Learned estimates of DFT results (not simulated directly)

1. Na3Al4Zn8AgTe16 (space group C2/m): ML-r2SCAN meta-GGA mean κ_lat at 300 K with no phonon–isotope scattering (r2SCAN phonon BTE) 0.70 W/(m·K)
2. ZnTaO3F (space group P-1), Li on Zn's site: ML-r²SCAN with HSE06 band edges (remark: further charges may be stable) ε(1+/0) − Ev 0.84 eV
3. Y5Ga15RuAu6 intermetallic (space group P6322), (0001) facet: ML-r2SCAN meta-GGA adsorption energy E_ads of Cl at the r2SCAN level -1.92 eV
4. P63/mmc Be(0001) on Fm-3m LiF(100): ML-r²SCAN+rVV10 with HSE06 band edges (remark: this method failed a lab check) Ec − EF at the interface 5.58 eV
5. tetragonal ZnSnP2(110)/orthorhombic BiCuS2(100) heterojunction: ML-r²SCAN+rVV10 with HSE06 band edges VBO (film − the substrate) 0.10 eV
6. 1L-WSe2 with a Zr0.6Ta0.4O2.2 overlayer: ML-r²SCAN with hybrid band edges (remark: a learned potential made the glass; this method failed a lab check) CBO (insulator − the semiconductor) 0.66 eV
7. Cr2YLaSe3S3 (space group R3c): ML-HSEsol ion-clamped dielectric constant 9.0
8. C6H9IS3 (space group P-1): ML-r²SCAN+rVV10 hole effective mass 5.7 m₀